Task: estimate the ML-r2SCAN+rVV10 result for amorphous TiO2–Y2O3–GeO2 (47.3 mol% TiO2, 18.3 mol% Y2O3, 34.3 mol% GeO2) (remark: a learned potential made the glass).
Answer: density 4.50 g/cm³

Q: What does ML-r2SCAN+rVV10 give for amorphous Ge25Mo15Se60 (remark: a learned potential made the glass)?
A: The density is 4.63 g/cm³.

Task: estimate the ML-r2SCAN+rVV10 result for amorphous Si75Lu14Ba11 oxynitride with 16% N (remark: a learned potential made the glass).
Answer: density 3.76 g/cm³

Task: estimate the ML-r2SCAN+rVV10 result for amorphous Sr11As89 (remark: a learned potential made the glass).
Answer: density 4.77 g/cm³

Task: estimate the ML-r2SCAN+rVV10 result for amorphous In11Ge16Si29Se44 (at.%) (remark: a learned potential made the glass).
Answer: density 4.24 g/cm³

Q: What does ML-r2SCAN+rVV10 give for amorphous Si58Co25Mg17 oxynitride with 60% N (remark: a learned potential made the glass)?
A: The density is 3.41 g/cm³.

Q: What does ML-r2SCAN+rVV10 give for amorphous Bi33Al32Si20B15 oxide (remark: a learned potential made the glass)?
A: The density is 5.07 g/cm³.

Q: What does ML-r²SCAN give for amorphous Co70B18Nb12 (remark: a learned potential made the glass)?
A: The density is 8.47 g/cm³.